Formula  Symmetry  Case  Method  Remark  Result
GdBi<sub>5</sub>MnGe<sub>5</sub>Se<sub>15</sub>  Cm  -  ML-r2SCAN+rVV10  -  energy of the lowest non-ferromagnetic order relative to the ferromagnetic state -1 meV per magnetic atom
tetragonal LiAgBr$_2$  P4/nmm  -  ML-r2SCAN+rVV10  -  vibrational free energy at 1000 K -509 meV/atom
tetragonal ordered K$_{1.5}$Rb$_{4.5}$Br$_5$F  I$\bar{4}$m2  -  ML-r2SCAN+rVV10 shifted to the HSE06 gap  -  α$_{direct}$ at λ = 589 nm 0 per μm
columbite-type magnesium metaniobate  -  point defect $\mathrm{Br_{O}}$, defect formation energy minimized over growth conditions  ML-r2SCAN with HSE06 band edges  further charges may be stable  ΔE$_f$(q = -1) with the Fermi energy at the VBM 7.2 eV